Machine-learning estimates, not calculations

According to estimated HSE06, the Li_i-N_i pair in α-quartz SiO2 has a reaction energy gain for Li_i(+1) + N_i(-1) → Li_i–N_i(0) of 1.95 eV.

At the ML-predicted HSE06 level, substitutional titanium on the indium sublattice beside substitutional selenium on the oxygen sublattice in bixbyite In2O3 in Ia-3 shows a charge-conserving binding energy for Se_O(+2) + Ti_In(+1) → Se_O–Ti_In(+3) of -0.29 eV.